Surrogate-model predictions

estimated hybrid DFT (HSE06) run on wurtzite aluminum nitride (P63mc, no. 186), Be–N complex (Be_Al–N_i) finished: E_b (energy released on pairing) for Be_Al^{-1} + N_i^{+1} -> (Be_Al–N_i)^{0} = 1.68 eV
ML-estimated hybrid DFT (HSE06) run on HfO2 (Pca21), Ba on Hf's site next to Y on Hf's site (remark: shallow levels aren't counted) finished: donor level (+1/0) above E_v = 0.61 eV
surrogate hybrid DFT (HSE06) run on m-zirconium dioxide, N–W complex (N_O–W_Zr) finished: E_b (energy released on pairing) for neutral defects = 2.73 eV
ML-hybrid DFT (HSE06) run on 3C-silicon carbide, C-vacancy-assisted migration of C-site La, q = +3 finished: migration barrier = 5.72 eV
surrogate hybrid DFT (HSE06) run on cubic boron arsenide, Al–As complex (Al_B–As_B) finished: E_b (energy released on pairing) for p-type limit, E_F = E_v = 0.03 eV
estimated hybrid DFT (HSE06) run on zinc-blende gallium phosphide, Au diffusing interstitially, q = +1 finished: migration barrier = 0.53 eV
surrogate hybrid DFT (HSE06) run on zinc-blende ZnTe, Te-vacancy-assisted migration of Te-site F, q = +2 finished: migration barrier = 1.74 eV
ML-estimated hybrid DFT (HSE06) run on IGZO (InGaZnO4) (P2/m, no. 10), Sr–Cr complex (Sr_Ga–Cr_i), long-range-ordered alloy finished: E_b (energy released on pairing) for Sr_Ga^{0} + Cr_i^{+3} -> (Sr_Ga–Cr_i)^{+3} = 1.19 eV
ML-predicted hybrid DFT (HSE06) run on α-quartz silica (P3221, no. 154), Sb–K complex (Sb_Si–K_i) (remark: shallow levels aren't counted) finished: transition level (+2/0) above E_v = 3.42 eV
ML-hybrid DFT (HSE06) run on sapphire (aluminum oxide), La–Sn complex (La_Al–Sn_Al) (remark: shallow levels aren't counted) finished: transition level (+1/-1) above E_v = 5.76 eV
ML-estimated hybrid DFT (HSE06) run on zinc-blende Si0.5Ge0.5, C–Co complex (C_Ge–Co_i), long-range-ordered alloy finished: E_b (energy released on pairing) for C_Ge^{0} + Co_i^{0} -> (C_Ge–Co_i)^{0} = 0.25 eV
estimated DFT (r2SCAN) run on CdTe (F-43m), C migration by the vacancy mechanism, zinc-blende, on Te's site, paired with a vacancy of Te, charge 0 finished: migration barrier = 1.64 eV